Neural-network predictions for possibly hypothetical materials (not simulated directly):

crystal & space group & case & functional & remark & result \\
\hline
Ca3PtIn5 & P-62m & (11-22) surface & ML-RPBE & - & adsorption energy of H by RPBE -0.2 eV \\
amorphous 34.7Nb$_{2}$O$_{5}$–30.6La$_{2}$O$_{3}$–34.7BaO (mol%) & - & - & ML-r²SCAN+rVV10 & a learned potential made the glass & density 5.4 g/cm³ \\
I4/mmm Li$_{2}$CN$_{2}$(101)/R$\bar{3}$m RbSmS$_{2}$(10$\bar{1}$4) junction & - & - & ML-r²SCAN+rVV10 with HSE06 band edges & 4f levels left out & valence offset (film less substrate) -0.4 eV \\
amorphous Ge16Se42S42 & - & - & ML-r²SCAN+rVV10 & a learned potential made the glass & Young's modulus 11 GPa \\
CaSb2TeAu2Se2 & Pca21 & - & ML-HSE06, on the structure from r²SCAN+rVV10 & - & electronic permittivity in HSE06 13 \\
GaAl$_{2}$N$_{3}$ & Cc, monoclinic & substitutional carbon impurity at the nitrogen site (C$_{N}$) & ML-HSE06 hybrid DFT & further charges may be stable & transition level above valence band (+1/0) 0.6 eV \\
BaSr$_{2}$Ca$_{6}$Ge$_{3}$I$_{4}$Cl$_{2}$ & C2, monoclinic & - & ML-r²SCAN+rVV10 & - & hole mass 1.1 m_e \\
RbHfF$_{5}$ & Cmce, orthorhombic & substitutional niobium impurity at the hafnium site (Nb$_{Hf}$) & ML-r²SCAN with HSE06 band edges & further charges may be stable & transition level above valence band (0/-1) 7.2 eV \\
4H-SiC with an a-Y$_{0.9}$Al$_{0.1}$O$_{1.5}$ overlayer & - & - & ML-r²SCAN with hybrid band edges & a learned potential made the glass; this method failed a lab check & electron barrier 0.1 eV \\
Fm$\bar{3}$m LaS(100)/P$\bar{3}$m1 MgI$_{2}$(0001) & - & - & ML-r²SCAN+rVV10 & this method failed a lab check & work of separation 0.3 J/m² \\
amorphous 63.4SiO$_{2}$–29MgO–7.5Al$_{2}$O$_{3}$ (mol%) & - & - & an ML model of a learned potential & - & density 2.5 g/cm³ \\
CsAlS$_{2}$ & P6$_{3}$/mmc, hexagonal & - & ML-r²SCAN and r²SCAN+rVV10 & - & electronic permittivity 4.2 \\
interface of In$_{0.5}$Al$_{0.5}$As$_{0.5625}$Sb$_{0.4375}$ with GaSb$_{0.4375}$As$_{0.5625}$ grown on InP(001) & - & - & ML-HSE06 + spin-orbit coupling & this method failed a lab check & electron barrier from the first layer into the second -0.3 eV \\
F-43m SiC(100) on Fm-3m CaTe(100) & - & - & ML-r²SCAN+rVV10 with HSE06 band edges & - & valence offset (film less substrate) -0.4 eV \\
Hf$_{5}$Ge$_{3}$ on GaN(0001) & - & - & ML-r2SCAN meta-GGA & - & interface energy 0.6 J/m² \\
BaTi(HoO$_{3}$)$_{2}$ & R$\bar{3}$, rhombohedral & at 300 K & ML-r2SCAN meta-GGA & - & isotopically pure lattice thermal conductivity 3.2 W/(m K) \\